* tetragonal TiAu₅Si (P4/mmm): ML-DFT-r2SCAN RMS Fermi velocity 4.40 ×10⁵ m/s